Estimates for ideal, clean interfaces

I4/mmm VNi3(101) on I4/mmm Th2N2Te(101) by estimated r2SCAN+rVV10 (remark: this method failed a lab check: work of separation) -> interfacial work of separation 2.38 J/m2
tetragonal HfSiS(001)/eulytite-type Bi<sub>4</sub>Ge<sub>3</sub>O<sub>12</sub>(100) by estimated r2SCAN+rVV10 (remark: this method failed a lab check: work of separation) -> interfacial work of separation 0.62 J/m2